Machine-learning estimates, not calculations

estimated r2SCAN+rVV10 gives Fm-3m Au(111) on I-42d ZnSiAs2(110) (remark: this method failed a lab check: work of separation) an interface separation energy of 1.4 J/m2.
estimated r2SCAN+rVV10 gives Co2FeAl(100) [Fm-3m] on top of Ta2Si(101) [I4/mcm] an interface separation energy of 4.4 J/m2.